formula	symmetry	functional	result
Ru2MnIr2AgGa2	P-4m2	ML-r2SCAN	lowest plasma frequency 2.61 eV
trigonal CoCu₃Ni₂Pd₆Ru₃	P3m1, #156	ML-r2SCAN	interband ε2 (2 eV) 24.1
triclinic FrRh(SO₄)₂	P1̄, #2	ML-r2SCAN	bulk over shear modulus 1.46
LaNi2Au	Pmma	ML-r2SCAN	interband ε2 (5 eV) 6.90